Learned estimates of DFT results for possibly hypothetical materials (not first-principles results).

| compound | symmetry | theory | spin polarization ratio at the Fermi energy (absolute value) [%] |
|---|---|---|---|
| tetragonal Zn5Ir4 | I4/mmm | ML-DFT-r2SCAN | 3 |
| orthorhombic Zr3Fe2Ge3 | Cmcm | ML-DFT-r2SCAN | 0 |